| Formula | Space group | Case | Functional | Result |
|---|---|---|---|---|
| Bi2Hg3Se2Cl8 | C2/m, #12 | 300 K | ML-r²SCAN+rVV10 | isotope-pure lattice thermal conductivity (LTC) 0.71 W/mK |
| perovskite dysprosium orthogallate | - | - | ML-r²SCAN | isotopically pure average lattice thermal conductivity at room temperature (r2SCAN, BTE) 6.9 W/mK |